Surrogate-model predictions

Task: estimate the ML-estimated r2SCAN result for Sn migration by the interstitial mechanism in GaN in P63mc (wurtzite, charge 0).
Answer: kinetic barrier to long-range diffusion 1.45 eV